According to ML-r²SCAN+rVV10 with HSE06 band edges, a Sn_In center in monoclinic LaInGeS4 in P21 (Δμ at the growth limit of lowest defect ΔH_f) (remark: further charges may be stable) has a defect formation energy with E_F halfway between the VBM and CBM of 0.5 eV.
At the ML-r²SCAN level, the (110) surface of Ba2As3O9 in I23 shows a ΔE_F* (r2SCAN) of 0.1 eV.
According to ML-r²SCAN, the Pt_P + P_Pt antisite pair in tetragonal PtSi3P4 in I-42m (charge: 0) has an antisite pair formation energy (nearby sites) of 2.2 eV.
At the ML model of a dielectric-dependent hybrid + SOC level, potassium tantalate/Ba0.5Sr0.5Hf0.25Sn0.75O3, coherently strained to (001)-oriented Ca0.5Pb0.5HfO3 (remark: this method failed a lab check) shows a ΔE_c (Ba0.5Sr0.5Hf0.25Sn0.75O3 relative to KTaO3) of 1.0 eV.
At the ML-r²SCAN+rVV10 level, the Nb_Te + Te_Nb antisite pair in triclinic Nb9Te8 in P1 (charge: 0) shows an antisite pair formation energy (nearby sites) of 3.5 eV.
At the ML-r²SCAN level, tetragonal FeNb2O3 in P4/mmm shows an electron-phonon resistivity at 300 K of 35 uOhm cm.
According to ML-r²SCAN+rVV10, orthorhombic ordered Na2Li4BiSb0.5As0.5 in Pmmm has a conduction-band effective mass of 0.22 m₀.
At the ML-r²SCAN+rVV10 level, Ba4Hf9Al3Sb5Au2 in I4/m shows a ΔH_f of -0.7 eV per atom.
At the ML-r²SCAN+rVV10 with HSE06 band edges level, rhombohedral alumina(01-12) contacted by V3Sn(100), fit 4 (remark: this method failed a lab check) shows a φ_Bn of 3.4 eV.
According to ML-r²SCAN, a-ZrO2 covered by largely disordered LuV, with 2 O/nm² at the interface (remark: a learned potential made the glass) has a W_sep (unrelaxed) of 4.8 J/m2.
At the ML-r²SCAN level, manganese dissolved at low concentration in tetragonal Sn (tin) in I4/mmm shows a solution energy relative to the elemental solute of 0.5 eV.
According to ML-r²SCAN, orthorhombic Ca7Zn4Ge6 in Cmmm (remark: without LO-TO splitting) has a highest phonon wavenumber at q = 0 (without LO–TO splitting) of 261 cm-1.
According to ML-r²SCAN+rVV10 with HSE06 band edges, zinc telluride (110) contacted by lanthanum monotelluride (100) (remark: this method failed a lab check) has a φ_Bn of 0.8 eV.
According to ML-r²SCAN+rVV10 with HSE06 band edges, Pmc21 AlGaN2(110) [wurtzite (10-10)] on P21/c HfO2(11-1) has a ΔE_v (AlGaN2 relative to HfO2) of 1.1 eV.
At the ML-r²SCAN level, orthorhombic Sc3IrPd2 in Cmmm shows a bare plasma frequency ω_pl of 5.4 eV.
According to ML-r²SCAN, P2TiO5 in Cmc21 has a conduction-band effective mass of 4 m₀.
At the ML-r²SCAN+U level, the (120) face of orthorhombic Mn5In3Ge4F23 in Pnma shows a surface energy σ of 0.3 J/m2.
At the ML-PBEsol + SOC level, tetragonal Ir9Os6PdAu6 in I4/m shows an electron-phonon resistivity at 300 K of 33 uOhm cm.
At the ML-r²SCAN level, MgSnTaS6 in P312 shows a predicted band gap of 0.0 eV.
According to ML-r²SCAN, Sr2ScGaO5 in Cmcm has a ΔH_f of -3.1 eV per atom.
According to ML-r²SCAN and r²SCAN+rVV10, tetragonal AgGaSiSe4 in I-4 has a static relative permittivity of 9.
At the ML-r²SCAN+rVV10 level, the (100) face of monoclinic Ba6Be2ZnCl9 in P21/m shows a valence band maximum below the vacuum level of 3.0 eV.
According to ML-r²SCAN, the (010) face of orthorhombic As3Au3Zn2 in Cmcm has an electron work function of 4.9 eV.
At the ML-r²SCAN+rVV10 level, amorphous In-Sn-W-Ga-O (cation ratio In:Sn:W:Ga = 46:34:13:7) (remark: a learned potential made the glass) shows a formation energy of -1.9 eV per atom.